Machine-learning estimates, not calculations

According to estimated r2SCAN+rVV10, the I4₁/amd Mo₂N(001)/Pm3̄m ThRh₃(100) interface has a W_sep of 4.67 J m-2.
At the estimated r2SCAN+rVV10 level, LiCl(110) covered by Ce(001) (remark: this method failed a lab check: a work of adhesion's change between two substrates) shows a W_sep of 0.6 J m-2.
According to estimated r2SCAN+rVV10, the R3̄m Sr₃V₂O₈(0001)/Cmc2₁ Zn₂PN₃(100) interface has a W_sep of 1.01 J m-2.
According to estimated r2SCAN+rVV10, the Fm3̄m RbCl(110)/F4̄3m BeTe(110) interface has a W_sep of 0.19 J m-2.
According to estimated r2SCAN+rVV10, P-4m2 CdZnTe2(100) [zincblende (110)] on Cmcm CaPtO3(110) has a W_sep of 1.2 J m-2.
According to estimated r2SCAN+rVV10, the P2₁3 CoSi(100)/P4/mmm TaRu(110) interface has a W_sep of 4.54 J m-2.
According to estimated r2SCAN+rVV10, I41/amd ZrSiO4(100) on R-3m Ba2NF(0001) has a W_sep of 1.15 J m-2.
According to estimated r2SCAN+rVV10, the P3̄m1 SnS₂(0001)/P3̄m1 MgBe₂N₂(0001) interface has a W_sep of 0.38 J m-2.
According to estimated r2SCAN+rVV10, the Pm3̄m VIr₃(100)/P4/nmm CaHBr(001) interface (remark: this method failed a lab check: work of separation) has a W_sep of 0.78 J m-2.
At the estimated r2SCAN+rVV10 level, MgO(001) covered by Pb(111) (remark: this method failed a lab check: a work of adhesion's change between two substrates) shows a W_sep of 0.43 J m-2.
According to estimated r2SCAN+rVV10, R-3m As(0001) on I4/mmm Tb2O2Te(101) (remark: this method failed a lab check: work of separation) has a W_sep of 0.45 J m-2.
According to estimated r2SCAN+rVV10, Pm-3m LuPd(110) on P3121 GeO2(10-10) (remark: this method failed a lab check: work of separation) has a W_sep of 3.78 J m-2.
At the estimated r2SCAN+rVV10 level, Fm-3m BaF2(110) on Fm-3m Mg2Si(110) shows a W_sep of 1.03 J m-2.
According to estimated r2SCAN+rVV10, the P4₂/mnm MoO₂(001)/P4/mmm MnAl(001) interface has a W_sep of 2.8 J m-2.
At the estimated r2SCAN+rVV10 level, Pm-3m ZrIr3(111) on Pmn21 WTe2(001) shows a W_sep of 1.49 J m-2.
At the estimated r2SCAN+rVV10 level, C2/m Pt3Si(110) on P63/mmc Dy(0001) shows a W_sep of 4.31 J m-2.